Approximate values from a learned model (not calculations).

Calculations on a neutral sulfur vacancy (V_S) in KAcSeS (R3m, No. 160) (in the sulfur-rich limit) with ML-r2SCAN+rVV10 yield a formation energy of 5.51 eV.
Calculations on a neutral oxygen vacancy (V_O) in PbBe2Si2O7 (Pmn2_1, No. 31) (in the oxygen-rich limit) with ML-r²SCAN yield a formation energy of 5.99 eV.
With ML-HSE06, we obtain for a neutral oxygen vacancy (V_O) in KTA (Pna2_1, No. 33) (in the oxygen-rich limit) a formation energy of 2.23 eV.
With ML-r²SCAN, we obtain for a neutral Ag vacancy in Sc15Ti5Mn16Ag4 (Cmcm) (Ag-rich) a formation energy of 1.36 eV.
Calculations on a neutral ruthenium vacancy (V_Ru) in Co3Ru8Sn5 (Cmmm, No. 65) (in the ruthenium-rich limit) with ML-r²SCAN yield a formation energy of 0.05 eV.
With ML-PBEsol, we obtain for a neutral molybdenum vacancy (V_Mo) in Tc7Mo4IrC8 (R-3m, No. 166) (in the molybdenum-rich limit) a formation energy of 3.95 eV.
Calculations on a neutral Al vacancy in Co2AlO2N (Cmc21) (Al-rich) with ML-r²SCAN yield a formation energy of 7.47 eV.
Calculations on a neutral copper vacancy (V_Cu) in AgCuAl2S4 (P2_1, No. 4) (in the copper-rich limit) with ML-r²SCAN yield a formation energy of 0.68 eV.
With ML-r²SCAN, we obtain for a neutral Bi vacancy in SrBi2Ta2O9 (Aea2) (Bi-rich) a formation energy of 6.33 eV.
With ML-r2SCAN+rVV10, we obtain for a neutral arsenic vacancy (V_As) in ZnGaAsTe (Pmn2_1, No. 31) (in the arsenic-rich limit) a formation energy of 3.48 eV.
Calculations on a neutral hafnium vacancy (V_Hf) in Nd2HfO5 (P2_1/c, No. 14) (in the hafnium-rich limit) with ML-r²SCAN yield a formation energy of 15.39 eV.
With ML-r²SCAN, we obtain for a neutral oxygen vacancy (V_O) in Np3AmO8 (R-3m, No. 166) (in the oxygen-rich limit) a formation energy of 4.34 eV.
With ML-r²SCAN, we obtain for a neutral strontium vacancy (V_Sr) in Na12SrCeCu2F24 (P321, No. 150) (in the strontium-rich limit) a formation energy of 12.66 eV.
Calculations on a neutral oxygen vacancy (V_O) in NiCl2·H2O (Pnma, No. 62) (in the oxygen-rich limit) with ML-r2SCAN+U+rVV10 yield a formation energy of 3.78 eV.
Calculations on a neutral oxygen vacancy (V_O) in Au2CeO4 (C2/c, No. 15) (in the oxygen-rich limit) with ML-r²SCAN yield a formation energy of 1.92 eV.
Calculations on a neutral sulfur vacancy (V_S) in Cu6Te2Se9SI6 (C2, No. 5) (in the sulfur-rich limit) with ML-r²SCAN yield a formation energy of 1.33 eV.
With ML-r²SCAN, we obtain for a neutral Ga vacancy in La2Cu3Ga5 (Ibam) (Ga-rich) a formation energy of 1.67 eV.
Calculations on a neutral indium vacancy (V_In) in Pb2Ga2In5 (P-3m1, No. 164) (in the indium-rich limit) with ML-r2SCAN+rVV10 yield a formation energy of 0.25 eV.
With ML-PBEsol, we obtain for a neutral oxygen vacancy (V_O) in Ti36SiO36 (Cm, No. 8) (in the oxygen-rich limit) a formation energy of 4.39 eV.
Calculations on a neutral calcium vacancy (V_Ca) in CaIrAl4Si2 (P4/mmm, No. 123) (in the calcium-rich limit) with ML-r²SCAN yield a formation energy of 2.78 eV.
Calculations on a neutral titanium vacancy (Vac_Ti) in TiVO4 (Amm2, No. 38) (in the titanium-rich limit) with ML-r2SCAN+U yield a formation energy of 8.87 eV.
With ML-r²SCAN, we obtain for a neutral nitrogen vacancy (Vac_N) in FeV2N3 (P-6m2, No. 187) (in the nitrogen-rich limit) a formation energy of 1.18 eV.
With ML-r2SCAN+rVV10, we obtain for a neutral oxygen vacancy (V_O) in CaLaSrFeO6 (Pc, No. 7) (in the oxygen-rich limit) a formation energy of 2.36 eV.
With ML-r²SCAN, we obtain for a neutral aluminum vacancy (V_Al) in NaAlSn5 (Cmc2_1, No. 36) (in the aluminum-rich limit) a formation energy of 0.96 eV.